ML estimates for materials that may not exist (not calculations)

* RbAgZrSe2S [P2_1/m]: ML-G0W0 with spin-orbit coupling estimated bandgap energy 1.38 eV